Estimates for ideal, clean interfaces

SnO(001) (P4/nmm) grown on PbTi3O7(001) (P21/m)
functional: ML-r2SCAN+rVV10
work of separation per unit area: 0.29 J m⁻²

Ti6Ge5(010) (Ibam) grown on YSi2(10-11) (P6/mmm)
functional: ML-r2SCAN+rVV10
work of separation per unit area: 2.34 J m⁻²

BN(0001) (P63/mmc) grown on Li3Sb(111) (Fm-3m)
functional: ML-r2SCAN+rVV10
work of separation per unit area: 0.3 J m⁻²

R-3m TlSbTe2(0001) on P63mc CdSe(0001)A
functional: ML-r2SCAN+rVV10
work of separation per unit area: 0.28 J m⁻²

MoSi2(101) (I4/mmm) grown on InGaO3(10-10) (P63/mmc)
functional: ML-r2SCAN+rVV10
remark: this method failed a lab check: work of separation
work of separation per unit area: 1.6 J m⁻²

CuAu(101)/Li-ended γ-LiAlO2-structured LiAlO2(101)
functional: ML-r2SCAN+rVV10
remark: this method failed a lab check: a work of adhesion's change between two substrates
interface separation energy: 0.55 J m⁻²

Mg2Sn(110) (Fm-3m) grown on SnO2(110) (P42/mnm)
functional: ML-r2SCAN+rVV10
work of separation per unit area: 2.03 J m⁻²

P6/mmm ThNi2(0001) on Fm-3m CaO(100)
functional: ML-r2SCAN+rVV10
remark: this method failed a lab check: work of separation
work of separation per unit area: 1.14 J m⁻²

Y3Ge5(001) (Fdd2) grown on YbSi2(11-21) (P6/mmm)
functional: ML-r2SCAN+rVV10
work of separation per unit area: 1.73 J m⁻²

Fm-3m CoSi2(110) on P-3m1 La2O3(0001)
functional: ML-r2SCAN+rVV10
remark: this method failed a lab check: work of separation
work of separation per unit area: 1.23 J m⁻²

PdSb2(111) (Pa-3) grown on TiSb2(112) (I4/mcm)
functional: ML-r2SCAN+rVV10
work of separation per unit area: 1.74 J m⁻²

TaN(11-20) (P-62m) grown on MoP(10-10) (P-6m2)
functional: ML-r2SCAN+rVV10
work of separation per unit area: 1.33 J m⁻²

Ni3Sn4(100) (C2/m) grown on LaZn5(11-21) (P6/mmm)
functional: ML-r2SCAN+rVV10
work of separation per unit area: 2.52 J m⁻²

PrSF(001) (P4/nmm) grown on Bi2TeO6(010) (Cmce)
functional: ML-r2SCAN+rVV10
work of separation per unit area: 1.18 J m⁻²

Sr3Ti2O7(001) (I4/mmm) grown on BaCl2(001) (Pnma)
functional: ML-r2SCAN+rVV10
work of separation per unit area: 0.59 J m⁻²

MnPt(110) (P4/mmm) grown on ZnSiAs2(110) (I-42d)
functional: ML-r2SCAN+rVV10
remark: this method failed a lab check: work of separation
work of separation per unit area: 2.03 J m⁻²